Machine-learning estimates, not calculations

We ran ML-predicted hybrid DFT (HSE06) on the beryllium–manganese complex (Be_Hf–Mn_Hf) in baddeleyite-type HfO2 and found that its pair binding energy (energy released on pairing) for neutral pair from neutral constituents is 0.98 eV.
We ran surrogate hybrid DFT (HSE06) on the phosphorus–cobalt complex (P_Si–Co_i) in Si and found that its pair binding energy (energy released on pairing) for (P_Si-Co_i)^+ formed from P_Si^+ + Co_i^0 is -0.05 eV.
We ran ML-hybrid DFT (HSE06) on the tellurium–zinc complex (Te_O–Zn_Zr) in ordered Hf0.5Zr0.5O2 (#7) (alloy with ordered site occupancy) (remark: shallow levels aren't counted) and found that its (6+/4+) charge transition level above the VBM is 0.6 eV.
We ran ML-estimated hybrid DFT (HSE06) on In on Zr's site next to Si on Zr's site in monoclinic ZrO2 (P21/c) and found that its pair binding energy (energy released on pairing) for (In_Zr-Si_Zr)^3- formed from In_Zr^- + Si_Zr^2- is -0.1 eV.